| Formula | Space group | Functional | Result |
|---|---|---|---|
| Rb10N3I | P-6m2 | ML-r2SCAN shifted to the HSE06 gap | estimated onset above band gap 0.33 eV |
| Cu3SeTe | R-3c | ML-DFT (r2SCAN) | interband ε2 (1.25 eV) 5.0 |
| copper selenide (Cu4Se7) | Pnnm | ML-r2SCAN+rVV10 | reflectance (dip in reflectance) 25 % |
| Sr4Cu2TeMoO12 | R-3m | ML-r2SCAN shifted to the HSE06 gap | efficiency of an ideal solar cell 0.5 μm thick by direct absorption 3 % |